These calculated values have been blurred a little, so none is exact.

Modelling the junction between InGaSb (In fraction 0.625) and InSb on a (001) InSb substrate (remark: a layer has next to no gap) with approximate HSE06 + spin-orbit coupling, one finds that the conduction-band offset (InSb minus In0.625Ga0.375Sb) is about 0.06 eV.
The approximate HSE06 + spin-orbit coupling conduction-band offset (GaAs0.4375P0.5625 minus In0.75Ga0.25P) for the junction between InGaP (In fraction 0.75) and GaAsP (P fraction 0.5625) on a (001) GaAs substrate is about 0.05 eV.
Applied to the junction between AlGaAs (Al fraction 0.8125) and AlAsP (P fraction 0.1875) on a (110) GaAs substrate, approximate HSE06 + spin-orbit coupling gives the conduction-band offset (AlAs0.8125P0.1875 minus Al0.8125Ga0.1875As) as about -0.36 eV.
If approximate HSE06 + spin-orbit coupling is used for the junction between GaAsSb (Sb fraction 0.625) and InAsSb (Sb fraction 0.5625) on a (001) GaSb substrate (remark: a layer has next to no gap), the resulting conduction-band offset (InAs0.4375Sb0.5625 minus GaAs0.375Sb0.625) is -0.12 eV.
The approximate HSE06 + spin-orbit coupling prediction for the conduction-band offset (GaAs minus In0.4375Al0.5625As0.0625P0.9375) of In0.4375Al0.5625As0.0625P0.9375/GaAs on GaAs(110) is about -0.2 eV.
Q: What is the approximate HSE06 + spin-orbit coupling conduction-band offset (In0.3125Ga0.6875As0.375Sb0.625 minus GaSb) for the junction between GaSb and In0.3125Ga0.6875As0.375Sb0.625 on a (001) Al0.3125Ga0.6875Sb substrate? A: about -0.5 eV.
